Surrogate-model predictions for possibly hypothetical materials (not simulated directly)

- Ir(111)/MgWO4(−111) stack: ML-r2SCAN+rVV10 with HSE06 band edges Schottky barrier Φ_n 1.30 eV
- TaHfYO6 in #149: ML-PBE0 predicted VBM–CBM gap 6.70 eV
- SrCuO in R3: ML-r²SCAN (remark: without LO-TO splitting) highest optical phonon frequency at Γ 505 1/cm
- amorphous Ge0.36As0.34Te0.17S0.13: ML-r2SCAN+rVV10 (remark: a learned potential made the glass) Young's modulus 34.3 GPa